Surrogate-model predictions for materials that may not exist (not calculations):

Compound  Space group  System  Method  Ionisation energy [eV]
(001) K6Sr5V2P6O28 surface  C2  from the bulk band edges  ML-r²SCAN  5.57
(111) Ba3PdIrO6 surface  C2/c  from the bulk band edges  ML-r²SCAN  2.40
(010) BaCdAs2O7 surface  P-1  from the bulk band edges  ML-r²SCAN  7.34
(010) CuMgV2O6 surface  Pca2_1  from the bulk band edges  ML-HSE  6.44
(110) scandium arsenate surface  I4_1/amd  from the bulk band edges  ML-r²SCAN  8.57
(100) Mg2SnUO6 surface  Fm-3m  from the bulk band edges  ML-HSE  5.11
(001) MgBH3 surface  Pnma  from the bulk band edges  ML-r²SCAN  5.65
BaSnNb2O8  C2/m  (201) surface, from the bulk band edges  ML-HSE  8.69
(001) chalcopyrite BeGeAs2 surface  -  from the bulk band edges  ML-HSE  5.45
(010) PbThF6 surface  P2/c  from the bulk band edges  ML-HSE  8.66
(010) strontium indate surface  C2/m  from the bulk band edges  ML-r²SCAN+rVV10  5.61
(110) magnesium niobate surface  C2/c  from the bulk band edges  ML-r²SCAN  8.01
AlBSe2Te  Cmc21  (100) surface, from the bulk band edges  ML-r²SCAN  5.40
(101) Sr2CaSi4B2O14 surface  I-42m  from the bulk band edges  ML-HSE  7.33
(001) Ga3BO6 surface  Pnma  from the bulk band edges  ML-HSE  9.02
(111) BaCaGaCl7 surface  P2/c  from the bulk band edges  ML-HSE  8.45